# Surrogate-model predictions

Within ML-r²SCAN+rVV10, (La2O3)0.91(Al2O3)0.09 glass (remark: a learned potential made the glass) is found to have a Young's modulus (Y) of 79 GPa. amorphous Sb10P10Si80 was studied in ML-r²SCAN+rVV10 (remark: a learned potential made the glass), where its Young's modulus (Y) equals 82 GPa. Within ML-r²SCAN+rVV10, Sb33Te26Se41 glass (at.%) (remark: a learned potential made the glass) is found to have a Young's modulus (Y) of 20.1 GPa. amorphous Si9S91 was studied in ML-r²SCAN+rVV10 (remark: a learned potential made the glass), where its Young's modulus (Y) equals 10.6 GPa. (In2O3)0.279(SnO2)0.529(Ga2O3)0.191 glass was studied in ML-r²SCAN+rVV10 (remark: a learned potential made the glass), where its Young's modulus (Y) equals 119 GPa. non-crystalline Co36Fe33B11P20 (at.%) was studied in ML-r2SCAN (remark: a learned potential made the glass; the modulus is about 15% above a fully relaxed glass's), where its Young's modulus (Y) equals 166 GPa. amorphous Sb88Nb12 oxide was studied in ML-r²SCAN+rVV10 (remark: a learned potential made the glass), where its Young's modulus (Y) equals 76 GPa. (In2O3)0.408(SnO2)0.451(ZnO)0.141 glass was studied in ML-r²SCAN+rVV10 (remark: a learned potential made the glass), where its Young's modulus (Y) equals 113 GPa.